Task: estimate the ML-r²SCAN+rVV10 result for the interface between Sn(100) and ZrO2(101) (tetragonal zirconia type) (remark: this method failed a lab check).
Answer: interfacial work of adhesion (bounded above by 2γ of the metal) 0.51 J m-2

Task: estimate the ML-DFT-r2SCAN result for CaTa5C6 (C2/m).
Answer: lowest bulk plasmon energy 21.6 eV